formula	theory	energy per unit area to separate the interface into unrelaxed slabs [J m-2]
single-layer Bi2Se3 contacted by NbC (100)	ML-r2SCAN+rVV10	0.66
monolayer Bi2Se3 on Hf(0001)	ML-r2SCAN+rVV10	5.18
single-layer BiOCl contacted by Mo (110)	ML-r2SCAN+rVV10	0.89
single-layer SnO contacted by RhTe2	ML-r2SCAN+rVV10	0.33
monolayer GaS on RhTe2	ML-r2SCAN+rVV10	0.24
single-layer WSSe (Se side down) contacted by Sn (101)	ML-r2SCAN+rVV10	0.36
single-layer Bi2Te3 contacted by TiC (100)	ML-r2SCAN+rVV10	0.43
monolayer WSe2 on 1T-TaSe2	ML-r2SCAN+rVV10	0.30
monolayer GeS on Mo(111)	ML-r2SCAN+rVV10	4.55
single-layer BiOCl contacted by NbS2	ML-r2SCAN+rVV10	0.22
single-layer PtS2 contacted by Os (0001)	ML-r2SCAN+rVV10	1.91
monolayer SnSe on RuAl(110)	ML-r2SCAN+rVV10	2.73